Surrogate-model predictions

According to estimated r2SCAN+rVV10, Fm-3m SrSe(100) on R-3m Bi2Te3(0001) has a work of separation of 0.31 J/m². At the estimated r2SCAN+rVV10 level, Im-3m W(110) on P-421m BaTe3(100) (remark: this method failed a lab check: work of separation) shows a work of separation of 2.69 J/m². At the estimated r2SCAN+rVV10 level, a film of V(100) on V₃S(110) shows a work of separation of 4.03 J/m². According to estimated r2SCAN+rVV10, Pm-3n Nb3Sn(110) on Fd-3m Ca2Ta2O7(110) (remark: this method failed a lab check: work of separation) has a work of separation of 1.38 J/m². At the estimated r2SCAN+rVV10 level, a film of ZrTe(101̄0) on Ba₄Sb₂O(001) (remark: this method failed a lab check: work of separation) shows a work of separation of 0.57 J/m². At the estimated r2SCAN+rVV10 level, a film of Ir(110) on Al(110) shows a work of separation of 6.65 J/m². At the estimated r2SCAN+rVV10 level, Pnma NiSi(001) on P42/ncm AuBr(001) (remark: this method failed a lab check: work of separation) shows a work of separation of 0.45 J/m². At the estimated r2SCAN+rVV10 level, C2/m Ni3Sn4(20-1) on Pbcn W2C(101) shows a work of separation of 3.28 J/m². At the estimated r2SCAN+rVV10 level, a film of Ni₂B(110) on Zr₂Se(010) shows a work of separation of 3.69 J/m². At the estimated r2SCAN+rVV10 level, a film of MoP₂(021) on SnSb₂Te₄(0001) (remark: this method failed a lab check: work of separation) shows a work of separation of 0.65 J/m². According to estimated r2SCAN+rVV10, a film of Ag(111) on CuGaTe₂(110) (remark: this method failed a lab check: work of separation) has a work of separation of 0.96 J/m². At the estimated r2SCAN+rVV10 level, a film of HfN(100) on ThN(100) shows a work of separation of 1.54 J/m². At the estimated r2SCAN+rVV10 level, a film of SnS₂(0001) on SrCuAs(0001) shows a work of separation of 1.03 J/m². At the estimated r2SCAN+rVV10 level, a film of Sr₂NI(0001) on Cs₂SnCl₆(111) shows a work of separation of 0.15 J/m². According to estimated r2SCAN+rVV10, a film of Sr(101̄0) on TaB₂(101̄1) has a work of separation of 1.8 J/m². According to estimated r2SCAN+rVV10, a film of YB₆(110) on Pb₃O₄(100) (remark: this method failed a lab check: work of separation) has a work of separation of 2.6 J/m².